Learned estimates of DFT results for known or invented materials (not calculations):

Cr in Im-3m, dilute Pd solute by ML-r2SCAN → heat of solution from its element 0.51 eV
SrSnO<sub>3</sub>/Ba<sub>0.5</sub>Ca<sub>0.5</sub>SnO<sub>3</sub> heterojunction grown on SrZrO<sub>3</sub>(001) by an ML model of a dielectric-dependent hybrid with spin–orbit coupling (remark: this method failed a lab check) → hole barrier from the first layer into the second 0.03 eV
non-crystalline Se<sub>39</sub>Ge<sub>31</sub>As<sub>30</sub> by ML-r2SCAN with HSE06's shift (remark: a learned potential made the glass; this method failed a lab check) → predicted Tauc gap 1.02 eV
orthorhombic CaSc<sub>2</sub>O<sub>4</sub>(001) with a fcc Ag(100) overlayer, lattice match 2 by ML-r2SCAN+rVV10 with HSE06 band edges (remark: this method failed a lab check) → electron barrier 1.94 eV